Values estimated by a neural network for known or invented materials (not first-principles results):

compound  symmetry  case  theory  remark  result
ordered Hg0.25Zn0.75S  Pmn21, No. 31  Na incorporated on the Hg sublattice  an ML model of the study of a defect (r2SCAN, against HSE06's band edges, with one trapped carrier's self-interaction removed)  further charges may be stable  E_f(defect) at EF = (EV + EC)/2 for the most favorable chemical potentials 0.40 eV
CuZn(110) on CaCO3(10−14) (calcite structure)  -  -  ML-r2SCAN+rVV10 with HSE06 band edges  -  φBn 3.71 eV
Tl6V5Cu3O20 (102)  Pnnm, No. 58  -  ML-r²SCAN  -  ionisation energy 5.74 eV
non-crystalline Al0.82Ga0.18O1.206N0.196  -  -  ML-r2SCAN with HSE06's shift  a learned potential made the glass; this method failed a lab check  predicted optical band gap (Tauc) 4.37 eV
amorphous Hf57Sc25Zr18 oxide  -  -  ML-r²SCAN  a learned potential made the glass  static k value 20.6
Cu (111) contact to GaS monolayer  -  -  ML-r2SCAN+rVV10 with HSE06 band edges  this method failed a lab check  φBn 0.55 eV
CuPd(110) on CaWO4(001) (scheelite structure)  -  -  ML-r2SCAN+rVV10 with HSE06 band edges  -  φBn 1.49 eV
AuHf2Re6 (116)  I41/amd, No. 141  -  ML-r²SCAN  -  vacuum work function 4.39 eV
SrO (2L)  -  -  ML-r2SCAN+rVV10  this method failed a lab check  separation energy per unit area 0.398 J m-2
YAg2Zn4  I4/mmm, No. 139  -  ML-r²SCAN  -  shear elastic modulus 37.8 GPa
Rh3Al2Sn  P4/mmm, No. 123  -  ML-r²SCAN  -  formation enthalpy -0.88 eV atom⁻¹
Sr2NBr (10-14)  R-3m, No. 166  -  ML-r²SCAN  -  ionisation energy 3.16 eV
FeSc3O6  P-1, No. 2  -  ML-r²SCAN  -  effective hole mass 7.4 m₀
PtGa24B7N32  P21/c, No. 14  -  ML-r2SCAN+rVV10  -  predicted energy gap 0.63 eV
(NH4)2Rh(C2O4)Br3·2H2O  P21/m, No. 11  -  ML-HSE  -  predicted energy gap 3.75 eV
AuPdSn  P-62m, No. 189  -  ML-r²SCAN  -  shear elastic modulus 24.3 GPa